Estimates, from a fitted model

The room-temperature ML-estimated hardness in Ni0.19Mn0.81 (space group Fm-3m) is 470 HV.
The room-temperature ML-estimated hardness in Er0.94Dy0.06 (space group P6_3/mmc) is 70 HV.